1. trigonal Cr2TiN2H [P-3m1]: ML-PBEsol bulk elastic modulus 290 GPa
2. amorphous germanium-silicon-sulfur (21 at.% Ge, 42 at.% Si and 37 at.% S): ML-HSE06 (remark: a learned potential made the glass) estimated band gap excluding tail states 2.08 eV
3. triclinic Ca3AgAs3O11 [P1]: ML-r2SCAN me* 0.50 mₑ
4. VGe2 on top of GaP (110): ML-r2SCAN with HSE06 band edges (remark: this method failed a lab check) n-type Schottky barrier 1.24 eV
5. 1L-WSSe (Se side down)/PdTe2 interface: ML-r2SCAN+rVV10 rigid work of separation 0.29 J/m^2
6. interface of SiGe (Ge fraction 0.4375) with AlGaAs (Al fraction 0.4375) (substrate: Ge(001)): ML-HSE06+SOC (remark: this method failed a lab check) valence-band edge of the first layer above that of the second layer 0.42 eV
7. tetragonal Mg12In9Ga3Ni4As4 [P4/mmm]: ML-r2SCAN plasma energy ħω_p 4.17 eV
8. cubic YMg8Ge4 [Pm-3m]: ML-r2SCAN+rVV10 modulus of rigidity 27.8 GPa
9. GaSb/In0.75Al0.25As0.75Sb0.25 on InP(110): ML-HSE06+SOC (remark: this method failed a lab check) conduction-band edge of the second layer above that of the first layer -0.41 eV
10. a-La-Hf-Ba-O (cation ratio La:Hf:Ba = 72:19:9): ML-r2SCAN (remark: a learned potential made the glass) static dielectric constant ε0 24.1
11. Al4SnO7 [C2/c]: ML-r2SCAN+rVV10 me* 0.84 mₑ
12. Au (001) on Ta2O5 (110): ML-r2SCAN+rVV10 (remark: this method failed a lab check) work of interfacial separation per unit area 0.78 J/m^2
13. Rb2Ni3O4 [Fddd], at 300 K: ML-r2SCAN isotopically pure lattice thermal conductivity 5.0 W/mK
14. monoclinic Ba2Y3Ag4Ge2Pt [C2/m]: ML-r2SCAN+rVV10 plasma energy ħω_p 2.31 eV
15. hexagonal CuAuSe [P6_3/mmc]: ML-r2SCAN+rVV10 (remark: without LO-TO splitting) highest optical phonon frequency at Γ 226 cm-1
16. amorphous arsenic-antimony-sulfur (17 at.% As, 30 at.% Sb and 53 at.% S): ML-r2SCAN (remark: a learned potential made the glass) static dielectric constant ε0 17.1
17. orthorhombic C5H4BrNO [Pna2_1], (110) facet: ML-r2SCAN ionization potential (IP) 5.89 eV
18. cubic Nb3Ge (100)/orthorhombic AlGaN2 (010) [wurtzite (10-10)]: ML-r2SCAN+rVV10 (remark: this method failed a lab check) interface separation energy 3.13 J/m^2
19. Nb3C2 [P-31m]: ML-r2SCAN estimated VBM–CBM gap 0.00 eV
20. amorphous Sb88Ta12 oxynitride with 40% N: ML-r2SCAN (remark: a learned potential made the glass) energy of formation (E_form) -1.20 eV/atom
21. orthorhombic Pb3ZrMn2O9 [Pmm2], neutral oxygen vacancy (V_O), oxygen chemical potential at its upper limit: ML-r2SCAN+U ΔEf 2.29 eV
22. CuO2 [P21/c], (110) surface: ML-r2SCAN+U+rVV10 ionization potential (IP) 6.22 eV
23. SrGe on top of CdZnTe2 (001): ML-r2SCAN interface energy -1.00 J/m^2
24. cubic In3GdO6 [Ia-3], migration of the oxygen vacancy, ion charge: -2, path: the easiest: ML-r2SCAN on a learned potential's paths migration barrier Em 0.78 eV
25. Pnnm FeSe2(010) on Im-3 IrAs3(110): ML-r2SCAN+rVV10 (remark: this method failed a lab check) interface separation energy 1.44 J/m^2
26. rhombohedral Ba2SrTeO6 [R-3], substitutional nitrogen impurity at the oxygen site (N_O): ML-DD-RSH-CAM (remark: further charges may be stable) transition level ε(0/-) measured from the VBM 3.78 eV
27. film of hexagonal WB2 (10-12) on tetragonal ScVO4 (110): ML-r2SCAN+rVV10 with HSE06 band edges (remark: this method failed a lab check) n-type Schottky barrier 0.43 eV
28. a-Zn-W-Pb-O (cation ratio Zn:W:Pb = 75:15:10): ML-r2SCAN with HSE06's shift (remark: a learned potential made the glass; this method failed a lab check) estimated Eg (Tauc) 3.30 eV
29. monoclinic Y3Ru2Ga4 [C2/m], (001) facet: ML-r2SCAN surface formation energy 1.27 J/m^2
30. Ir (001) on Sc2O3 (110): ML-r2SCAN+rVV10 with HSE06 band edges n-type Schottky barrier 2.71 eV
31. Zr2Ga on top of Ge (110): ML-r2SCAN with HSE06 band edges (remark: this method failed a lab check) n-type Schottky barrier 0.51 eV
32. a-Si19.4Hf10.5Al8.9O37.3N23.9: ML-r2SCAN+rVV10 (remark: a learned potential made the glass) formation energy relative to the pure elements -2.41 eV/atom